Surrogate-model predictions

{"compound": "orthorhombic lanthanum yttrium oxide (100) with a rock-salt thorium monoselenide (100) overlayer", "method": "ML-predicted r²SCAN+rVV10", "remark": "this method failed a lab check: work of separation", "work of separation W_sep [J m⁻²]": 1.1}
{"compound": "fcc platinum(110) with a hexagonal molybdenum mononitride (10-10) overlayer", "method": "ML-predicted r²SCAN+rVV10", "work of separation W_sep [J m⁻²]": 3.87}
{"compound": "hexagonal tantalum disilicide (0001) with a cubic yttrium dihydride (111) overlayer", "method": "ML-predicted r²SCAN+rVV10", "work of separation W_sep [J m⁻²]": 2.47}
{"compound": "bcc tantalum(110) with an orthorhombic Y3Ge4(001) overlayer", "method": "ML-predicted r²SCAN+rVV10", "work of separation W_sep [J m⁻²]": 3.27}
{"compound": "trigonal magnesium bromide (0001) with a hcp lutetium(0001) overlayer", "method": "ML-predicted r²SCAN+rVV10", "remark": "this method failed a lab check: work of separation", "work of separation W_sep [J m⁻²]": 0.38}
{"compound": "tetragonal silver indium selenide (110) with a rock-salt terbium monotelluride (100) overlayer", "method": "ML-predicted r²SCAN+rVV10", "remark": "this method failed a lab check: work of separation", "work of separation W_sep [J m⁻²]": 0.8}
{"compound": "silicon nitride (10−10) (α-silicon nitride structure)–cadmium(0001) interface", "method": "ML-predicted r²SCAN+rVV10", "remark": "this method failed its lab check", "work of separation W_sep [J m⁻²]": 1.13}
{"compound": "CaFe2O4-type strontium indate (100) with a bcc potassium(111) overlayer", "method": "ML-predicted r²SCAN+rVV10", "remark": "this method failed a lab check: work of separation", "work of separation W_sep [J m⁻²]": 1.61}